Estimated by a model fitted to DFT

P63/mmc Ru(10-11) on I41/amd Sn(101) was studied in ML-predicted r2SCAN+rVV10, where its work of separation equals 3.5 J/m².

Im-3m K(110) on P-3m1 SnS2(0001) was studied in ML-predicted r2SCAN+rVV10 (remark: this method failed a lab check: work of separation), where its work of separation equals 1 J/m².

the Zr (0001)/PtCoO2 (11−20) interface was studied in ML-predicted r2SCAN+rVV10 (remark: this method has passed no lab check, and failed one on pairs that react), where its work of separation equals 5 J/m².

α-W (110) on a cubic Laves phase ZrW2 (111) substrate was studied in ML-predicted r2SCAN+rVV10, where its work of separation equals 6.4 J/m².

Within ML-predicted r2SCAN+rVV10, tetragonal TiSb2 (112) on an α-GaF3 (01-12) substrate (remark: this method failed a lab check: work of separation) is found to have a work of separation of 0.8 J/m².

Within ML-predicted r2SCAN+rVV10, AgMg(110) on TiAl-ended Ti3AlC(001) (antiperovskite structure) (remark: this method has passed no lab check, and failed one on pairs that react) is found to have a work of separation of 2.1 J/m².

bcc Cs (100) on a fcc Cu (100) substrate was studied in ML-predicted r2SCAN+rVV10, where its work of separation equals 1 J/m².

trigonal GeO2 (10-10) on an orthorhombic BaBr2 (001) substrate was studied in ML-predicted r2SCAN+rVV10, where its work of separation equals 0.9 J/m².

Within ML-predicted r2SCAN+rVV10, the La (111)/Si2N2O (110) interface (remark: this method failed its lab check) is found to have a work of separation of 2.6 J/m².

Within ML-predicted r2SCAN+rVV10, cubic LaMg (111) on a hexagonal Si3N4 (10-10) substrate (remark: this method failed a lab check: work of separation) is found to have a work of separation of 2.9 J/m².

the V (110)/BeAl2O4 (100) interface was studied in ML-predicted r2SCAN+rVV10 (remark: this method failed a lab check: a work of adhesion's change between two substrates), where its work of separation equals 2.1 J/m².

Within ML-predicted r2SCAN+rVV10, rhombohedral Ni3S2 (01-12) on a Cu3Au-type HfIr3 (100) substrate is found to have a work of separation of 3.6 J/m².